Task: estimate the ML-r²SCAN+rVV10 result for Ba8PtAs3Te4 in R-3m.
Answer: estimated Eg 0.1 eV

Q: What does ML-r2SCAN give for K3AlSe3 in P21/c?
A: The r2SCAN electronic dielectric constant is 3.6.

Q: What does ML-r2SCAN give for amorphous SiO2/HfO2 with an oxide layer of 50% Nb and 50% Ra (remark: a learned potential made the glass; this method failed a lab check; the HfO2 is largely crystalline)?
A: The shift in threshold voltage is -0.77 V.

Task: estimate the ML-r²SCAN+U result for AgZnCrF6 in P-31c.
Answer: hole eff. mass 7 mₑ

Q: What does an ML model of a dielectric-dependent hybrid with spin–orbit coupling give for SrHf0.75Ge0.25O3/KNbO3 on LaSc0.5In0.5O3(001) (remark: this method failed a lab check)?
A: The conduction-band edge of the second layer above that of the first layer is -3.2 eV.

Q: What does ML-r2SCAN give for Rb5BaGdP4O16 in P1?
A: The hole eff. mass is 19 mₑ.

Q: What does ML-r2SCAN give for SrGa2Al2 in C2/m?
A: The plasma frequency is 3.6 eV.

Task: estimate the ML-r2SCAN result for amorphous Si68Y32 oxide (remark: a learned potential made the glass).
Answer: formation energy per atom (ΔEf) -3.2 eV/atom

Q: What does ML-r²SCAN+rVV10 give for non-crystalline Ge0.52Se0.25Te0.23 (remark: a learned potential made the glass)?
A: The modulus of elasticity is 32 GPa.

Q: What does ML-r²SCAN+rVV10 give for a (110) slab of BaMnAs2 in I4/mmm?
A: The workfunction is 3.2 eV.

Task: estimate the ML-r²SCAN+rVV10 result for SrWO4(101) deposited on 4H SiC(11-20) (remark: this method failed a lab check).
Answer: W_sep 1.1 J m-2

Task: estimate the ML-r2SCAN result for Tl4Ba3SrSn4As4O24 in Cm.
Answer: r2SCAN electronic dielectric constant 4.1

Q: What does ML-r²SCAN+rVV10 give for the (010) surface of TmCuMo2O8 in P2/c (remark: 4f levels left out)?
A: The ionization energy is 5.4 eV.

Q: What does ML-r²SCAN+rVV10 give for AlB2-type YSi2(10-10) deposited on cubic CdSe(110) (remark: this method failed a lab check)?
A: The W_sep is 0.6 J m-2.

Task: estimate the ML-HSE06 result for ThP2O7 in P-1.
Answer: optical dielectric constant 2.5

Q: What does ML-r²SCAN+rVV10 with HSE06 band edges give for the interface between Ni(111) and LaInO3(001)?
A: The Ec − EF at the interface is 1.6 eV.

Task: estimate the ML-r²SCAN+rVV10 with HSE06 band edges result for the ZnSe(110)/SnS2(0001) heterojunction.
Answer: valence-band edge of the film above that of the substrate 1.2 eV

Q: What does ML-r²SCAN+rVV10 with HSE06 band edges give for Pd(111) on SrO(110) (rock salt structure)?
A: The Ec − EF at the interface is 2.4 eV.

Task: estimate the ML-r²SCAN with hybrid band edges result for the Sc0.9Mg0.1O1.45/Ga2AsSb interface (remark: a learned potential made the glass; this method failed a lab check).
Answer: ΔEc (insulator relative to the semiconductor) 2.5 eV

Task: estimate the ML model of the study of a defect (r²SCAN, against HSE06's band edges) result for the point defect N_O in Sr7W4O19 in C2/m (remark: further charges may be stable).
Answer: mid-gap defect formation energy in the most favourable chemical-potential limit 1.7 eV

Q: What does ML-r2SCAN give for the ZnS(110)–MgEr interface?
A: The interfacial energy per unit area (γ_int) is -2.6 J m-2.

Q: What does ML-r²SCANh give for Li2Zn4Mo4SiO16F6 in C2/m?
A: The optical dielectric constant is 3.5.

Task: estimate the ML-r²SCAN+rVV10 result for non-crystalline B/La-doped SiO2 (10 cation % B and 9 cation % La) (remark: a learned potential made the glass).
Answer: formation energy per atom (E_form) -3.0 eV/atom

Task: estimate the ML-r2SCAN result for the (101) surface of La2Zn3 in Immm.
Answer: workfunction 2.9 eV

Task: estimate the ML-r²SCAN+rVV10 with HSE06 band edges result for the Ag(110)/1L PtS2 contact (remark: this method failed a lab check).
Answer: Ec − EF at the interface 0.8 eV

Q: What does ML-r2SCAN give for Sr2GdMoO6 in P21/c?
A: The estimated Eg is 0.1 eV.

Task: estimate the ML-r²SCAN+rVV10 result for Au(111) deposited on YScO3(100) (remark: this method failed a lab check).
Answer: W_sep 1.0 J m-2

Q: What does ML-r²SCAN+rVV10 give for non-crystalline Na0.54B0.24Si0.22O1.07 (remark: a learned potential made the glass)?
A: The mass per unit volume is 2.4 g cm⁻³.

Q: What does ML-r²SCAN+rVV10 give for a (0001) slab of Bi4NbTe7 in P-3m1?
A: The surface energy γ is 0.2 J m-2.

Task: estimate the ML-r²SCAN+rVV10 result for Ni2In3(01-11) deposited on hexagonal MoTe2(0001) (remark: this method failed a lab check).
Answer: W_sep 0.6 J m-2

Task: estimate the ML-r2SCAN result for the (0001) surface of BaMn2Bi2 in P-3m1.
Answer: surface energy γ 0.6 J m-2

Task: estimate the ML-r²SCAN+rVV10 with HSE06 band edges result for the ZrOS(110)/AlGa3N4(010) [wurtzite (11-20)] heterojunction.
Answer: valence-band edge of the film above that of the substrate -0.2 eV